Properties predicted by machine learning for possibly hypothetical materials:

## W$_5$Nb$_2$TaCa$_7$ (P$\bar{4}$3m, No. 215), neutral vacant Ca site, under calcium-rich conditions
ML-r2SCAN results
E$_f$ (unrelaxed): 1.84 eV

## Rh$_{14}$Ga$_{14}$Al$_6$Ca$_{11}$ (P4mm, No. 99), neutral vacant Ga site, under gallium-rich conditions
ML-r2SCAN results
E$_f$ (unrelaxed): 2.33 eV

## ordered Ga$_{0.25}$Al$_{0.75}$As (P$\bar{4}$3m, No. 215), neutral vacant Ga site, under gallium-rich conditions
ML-r2SCAN results
E$_f$ (unrelaxed): 4.41 eV

## MnRuP (P-62m), neutral Ru vacancy, Ru-rich
ML-r2SCAN results
E$_f$ (unrelaxed): 1.48 eV

## ZnMgSi$_2$O$_6$ (C2/c, No. 15), neutral vacant Si site, under silicon-rich conditions
ML-r2SCAN results
E$_f$ (unrelaxed): 14.8 eV

## Fe$_3$MnCa$_2$Ge$_4$ (P2$_1$/m, No. 11), neutral vacant Ge site, under germanium-rich conditions
ML-r2SCAN results
E$_f$ (unrelaxed): 2.13 eV

## Nb$_3$VLi$_4$O$_{12}$ (R3, No. 146), neutral vacant vanadium site, under vanadium-rich conditions
ML-r2SCAN results
E$_f$ (unrelaxed): 18.5 eV

## AlPdSr (Pnma, No. 62), neutral vacant Al site, under aluminum-rich conditions
ML-r2SCAN results
E$_f$ (unrelaxed): 1.75 eV

## ScYO$_3$ (Ibca, No. 73), neutral vacant O site, under oxygen-rich conditions
ML-r2SCAN results
E$_f$ (unrelaxed): 7.1 eV

## LuCeBa$_4$O$_8$ (Cmmm, No. 65), neutral vacant Lu site, under lutetium-rich conditions
ML-r2SCAN results
E$_f$ (unrelaxed): 14.8 eV

## Ga$_2$BeSe$_4$ (Pmn2$_1$, No. 31), neutral vacant Ga site, under gallium-rich conditions
ML-r2SCAN results
E$_f$ (unrelaxed): 4.40 eV

## Ca4Sb2O (I41/amd), neutral Ca vacancy, Ca-rich
ML-r2SCAN results
E$_f$ (unrelaxed): 4.18 eV